Machine-learning estimates, not calculations

Calculations on the Ag–vacancy pair (AgGe–VGe) in germanium with ML-estimated HSE06 yield a pair binding energy for Ag_Ge′ + V_Ge′ -> (Ag_Ge-V_Ge)′′ (isolated defects minus complex) of 2.03 eV. With surrogate HSE06, we obtain for the N-Si pair (NC–SiC) in cubic carbon in Fd-3m a pair binding energy for N_C′ + Si_C× -> (N_C-Si_C)′ (isolated defects minus complex) of 1.3 eV. With estimated r²SCAN, we obtain for In-vacancy-assisted migration of In-site W in indium phosphide (net charge 0) a migration barrier of 2.16 eV. Calculations on Gaᵢ migration in α-quartz germanium dioxide (singly negative) with estimated HSE06 yield a migration barrier of 0.98 eV. Calculations on Crᵢ migration in hexagonal boron nitride (singly positive) with surrogate r²SCAN yield a migration barrier of 0.35 eV. Calculations on Zr on Hf's site next to interstitial H in HfSiO4 in I41/amd with surrogate HSE06 yield a pair binding energy for neutral defects (isolated defects minus complex) of 0.5 eV. With ML-predicted HSE06, we obtain for the C-N pair (C_N–Nᵢ) in gallium nitride (remark: shallow levels aren't counted) a triple donor level (3+/2+) above Ev of 0.4 eV. Calculations on the Ag-N pair (Ag_Si–Nᵢ) in silicon with ML-estimated HSE06 yield a pair binding energy for Ag_Si× + Nᵢ• -> (Ag_Si-Nᵢ)• (isolated defects minus complex) of 1.16 eV. With surrogate HSE06, we obtain for B on Si's site next to Te on C's site in 4H-SiC in P63mc a pair binding energy for neutral defects (isolated defects minus complex) of 4.01 eV. Calculations on Taᵢ migration in bixbyite indium oxide (triply positive) with surrogate r²SCAN yield a migration barrier of 1.89 eV. With ML-predicted HSE06, we obtain for the Be-Re pair (BeAl–ReAl) in aluminum nitride a pair binding energy for Be_Al′ + Re_Al• -> (Be_Al-Re_Al)× (isolated defects minus complex) of 0.69 eV. With ML-HSE06, we obtain for the H-Li pair (Hᵢ–Liᵢ) in beta-silicon nitride in P6₃/m a pair binding energy for Hᵢ• + Liᵢ• -> (Hᵢ-Liᵢ)•• (isolated defects minus complex) of -0.59 eV. With ML-predicted HSE06, we obtain for the Cl-Zn pair (ClS–ZnMo) in 2H-molybdenum disulfide in P6₃/mmc a pair binding energy for Fermi level at the conduction band minimum (isolated defects minus complex) of 1.23 eV. Calculations on La on Cu's site next to a vacancy of O in Cu2O in Pn-3m with surrogate HSE06 yield a pair binding energy for La_Cu•• + V_O× -> (La_Cu-V_O)•• (isolated defects minus complex) of 0.48 eV. With ML-estimated HSE06, we obtain for Ge migration by the vacancy mechanism in ZnSe in F-43m (zinc-blende, on Zn's site, paired with a vacancy of Zn, charge -2) a migration barrier of 1.68 eV. Calculations on the Se-Na pair (Se_As–Naᵢ) in gallium arsenide with ML-HSE06 yield a pair binding energy for Se_As• + Naᵢ• + 2 e⁻ -> (Se_As-Naᵢ)× (isolated defects minus complex) of -0.06 eV. With estimated HSE06, we obtain for the As-In pair (AsGa–InGa) in beta-gallium oxide in C2/m a pair binding energy for Fermi level at the conduction band minimum (isolated defects minus complex) of 0.05 eV. Calculations on the Ti-Cr pair (Ti_Hf–Crᵢ) in baddeleyite-type hafnium oxide with surrogate HSE06 yield a pair binding energy for Ti_Hf′ + Crᵢ× -> (Ti_Hf-Crᵢ)′ (isolated defects minus complex) of 0.55 eV. Calculations on Sbᵢ migration in corundum alumina (net charge 0) with surrogate HSE06 yield a migration barrier of 1.51 eV. Calculations on the Na-vacancy pair (NaBe–VO) in wurtzite beryllium oxide in P6₃mc with estimated HSE06 yield a pair binding energy for Na_Be′ + V_O• -> (Na_Be-V_O)× (isolated defects minus complex) of 2.88 eV. Calculations on the Te-Cu pair (Te_O–Cuᵢ) in quartz (silica) in P3₂21 with ML-predicted HSE06 yield a pair binding energy for Fermi level at the conduction band minimum (isolated defects minus complex) of 0.92 eV. With ML-estimated HSE06, we obtain for the Mg-Cr pair (Mg_Sc–Crᵢ) in cubic scandium oxide in Ia-3 a pair binding energy for neutral defects (isolated defects minus complex) of 4.22 eV. Calculations on the B-Ti pair (BLa–TiAl) in rhombohedral perovskite lanthanum aluminate with ML-estimated HSE06 (remark: shallow levels aren't counted) yield a triple acceptor level (2-/3-) above Ev of 5.05 eV. Calculations on the La-Si pair (LaGa–SiO) in monoclinic IGZO in P2/m (an ordered alloy) with ML-predicted HSE06 yield a pair binding energy for Fermi level at the valence band maximum (isolated defects minus complex) of 0.74 eV.